A fitted model's guesses for materials that may not exist (not simulated directly):

[ML-HSE06] Ba2 Bi1 Co1 O5 (space group P2_1), (20-1)-oriented surface, from the bulk band edges: ionization energy = 4.79 eV
[ML-r2SCAN+rVV10] I1 Na1 (space group Pm-3m), (211)-oriented surface, from the bulk band edges: ionization energy = 5.94 eV
[ML-r2SCAN+rVV10] Tl2Ni(SeO4)2 (space group R-3m), (10-11) surface, from the bulk band edges: ionization energy = 6.43 eV
[ML-HSE06] C16H10N4O5 (space group C2/c), (111)-oriented surface, from the bulk band edges: ionization energy = 6.39 eV
[ML-r2SCAN] Ni1 O6 Pb2 Se1 (space group Fm-3m), (111)-oriented surface, from the bulk band edges: ionization energy = 5.41 eV
[ML-HSE06] O4 Sc2 Sr1 (space group Cmcm), (041)-oriented surface, from the bulk band edges: ionization energy = 6.31 eV
[ML-r2SCAN] O8 P2 Pb1 Th1 (space group P-1), (100)-oriented surface, from the bulk band edges: ionization energy = 7.08 eV
[ML-r2SCAN] BiAlO3 (space group R3m), (11-20) surface, from the bulk band edges: ionization energy = 6.55 eV
[ML-HSE06] O16 Sn7 Ti1 (space group P-1), (01-1)-oriented surface, from the bulk band edges: ionization energy = 8.94 eV
[ML-r2SCAN] Ca2HgSe6N12 (space group Fddd), (101) surface, from the bulk band edges: ionization energy = 5.88 eV
[ML-r2SCAN+rVV10] Ag1 P2 S6 V1 (space group P2/c), (100)-oriented surface, from the bulk band edges: ionization energy = 5.83 eV
[ML-r2SCAN+U] GdZnSbO (space group P4/nmm), (001) surface, from the bulk band edges: ionization energy = 4.48 eV
[ML-r2SCAN] Cd3 O8 V2 (space group C2/m), (010)-oriented surface, from the bulk band edges: ionization energy = 7.27 eV
[ML-r2SCAN] In2 S4 Zn1 (space group I-4), (110)-oriented surface, from the bulk band edges: ionization energy = 6.86 eV
[ML-HSE06] SmMn2Pd2PtO12 (space group P1), (100) surface, from the bulk band edges (remark: 4f levels left out): ionization energy = 7.46 eV
[ML-r2SCAN+rVV10] Cs1 S6 Sb1 (space group Pmn2_1), (110)-oriented surface, from the bulk band edges: ionization energy = 4.98 eV
[ML-r2SCAN] La4YN5 (space group I4), (110) surface, from the bulk band edges: ionization energy = 2.65 eV
[ML-r2SCAN] Cu2BeSiO4 (space group I-42m), (001) surface, from the bulk band edges: ionization energy = 4.25 eV
[ML-r2SCAN] Ba2 P3 Pa1 (space group C2/m), (001)-oriented surface, from the bulk band edges: ionization energy = 2.15 eV
[ML-HSE06] As2 Ba1 Fe2 O8 (space group R-3), (0001)-oriented surface, from the bulk band edges: ionization energy = 4.35 eV
[ML-HSE06] Bi3 S6 Sb1 (space group R-3m), (10-14)-oriented surface, from the bulk band edges: ionization energy = 5.32 eV
[ML-r2SCAN+U] RbBaHP3O10 (space group C2/c), (001) surface, from the bulk band edges: ionization energy = 7.17 eV
[ML-r2SCAN] La1 N4 Nb1 Zn2 (space group Cm), (210)-oriented surface, from the bulk band edges: ionization energy = 4.19 eV
[ML-r2SCAN] Bi1 O4 P1 (space group Pnna), (101)-oriented surface, from the bulk band edges: ionization energy = 6.97 eV
[ML-r2SCAN] Ge1 O1 S1 (space group P4/nmm), (001)-oriented surface, from the bulk band edges: ionization energy = 6.87 eV
[ML-HSE06] FeTe2 (space group Pnnm), (010) surface, from the bulk band edges: ionization energy = 4.80 eV
[ML-r2SCAN+rVV10] CsRb2Ag3P2 (space group R-3m), (11-26) surface, from the bulk band edges: ionization energy = 2.95 eV
[ML-r2SCAN] CuWO3 (space group C2/m), (010) surface, from the bulk band edges: ionization energy = 5.49 eV
[ML-r2SCAN] CdTiN2 (space group Pna21), (100) surface, from the bulk band edges: ionization energy = 4.69 eV
[ML-r2SCAN] I9 O25 P1 (space group I-4), (120)-oriented surface, from the bulk band edges: ionization energy = 7.72 eV
[ML-HSE06] Ge3 O8 Sr2 (space group P6_3mc), (10-10)-oriented surface, from the bulk band edges: ionization energy = 6.88 eV
[ML-HSE06] B2 Ca1 O6 Sr2 (space group C2/m), (20-1)-oriented surface, from the bulk band edges: ionization energy = 6.81 eV